Estimated by a model fitted to DFT

wurtzite GaN (P63mc), P on N's site next to interstitial Ni
functional: ML-predicted hybrid DFT (HSE06)
pairing energy (energy released on pairing) for (P<sub>N</sub>–Ni<sub>i</sub>)[2+] formed from P<sub>N</sub>[0] + Ni<sub>i</sub>[2+]: 0.34 eV

θ-Al<sub>2</sub>O<sub>3</sub>, interstitial manganese (Mn<sub>i</sub>) diffusion, charge state +4
functional: surrogate DFT (r2SCAN)
migration barrier: 1.64 eV

zinc-blende GaAs (F-43m), In on Ga's site next to Li on Ga's site
functional: ML-predicted hybrid DFT (HSE06)
remark: shallow levels aren't counted
(-/0) thermodynamic transition level above the valence band edge: 0.09 eV

wurtzite AlN (P63mc), As on N's site next to Ge on Al's site
functional: surrogate hybrid DFT (HSE06)
pairing energy (energy released on pairing) for neutral defects: 0.91 eV

monoclinic HfO<sub>2</sub>, Y<sub>Hf</sub>-Hf<sub>O</sub>
functional: estimated hybrid DFT (HSE06)
pairing energy (energy released on pairing) for Fermi level at the conduction band minimum: -0.11 eV

bixbyite Y<sub>2</sub>O<sub>3</sub>, interstitial chlorine (Cl<sub>i</sub>) diffusion, charge state -1
functional: surrogate DFT (r2SCAN)
migration barrier: 1.54 eV

β-Ga<sub>2</sub>O<sub>3</sub> (C2/m), F<sub>i</sub>-Ti<sub>Ga</sub>
functional: estimated hybrid DFT (HSE06)
remark: shallow levels aren't counted
(0/+) thermodynamic transition level above the valence band edge: 0.78 eV

BN (F-43m), Sn on B's site next to W on B's site
functional: estimated hybrid DFT (HSE06)
pairing energy (energy released on pairing) for (Sn<sub>B</sub>–W<sub>B</sub>)[2-] formed from Sn<sub>B</sub>[-] + W<sub>B</sub>[-]: 1.32 eV

wurtzite ZnO (P63mc), S on O's site next to interstitial Be
functional: ML-predicted hybrid DFT (HSE06)
pairing energy (energy released on pairing) for (S<sub>O</sub>–Be<sub>i</sub>)[2+] formed from S<sub>O</sub>[0] + Be<sub>i</sub>[2+]: 0.01 eV

indium phosphide (InP), interstitial sulfur (S<sub>i</sub>) diffusion, charge state +2
functional: ML-estimated DFT (r2SCAN)
migration barrier: 1.29 eV

zinc telluride (ZnTe), V<sub>Zn</sub>-Ti<sub>Zn</sub>
functional: estimated hybrid DFT (HSE06)
remark: shallow levels aren't counted
(-/0) thermodynamic transition level above the valence band edge: 1.01 eV

beta-Si<sub>3</sub>N<sub>4</sub> (P6<sub>3</sub>/m), interstitial vanadium atom neighboring silicon-site yttrium
functional: estimated hybrid DFT (HSE06)
remark: shallow levels aren't counted
(0/+) thermodynamic transition level above the valence band edge: 2.91 eV